# Predictions of a model fitted to DFT for real and hypothetical materials

We ran ML-r²SCAN on C16H10BrFO [F-43m] and found that its ε∞ (r2SCAN) is 2.9. We ran ML-HSE06 on As4O7 [#2] and found that its ε_inf is 3.5.